formula  symmetry  case  theory  remark  charge-state transition level (+1/0) referenced to the VBM [eV]
HgMg2Se3  Cc  Se_Hg  ML-r2SCAN+rVV10 with HSE06 band edges  further charges may be stable  0.68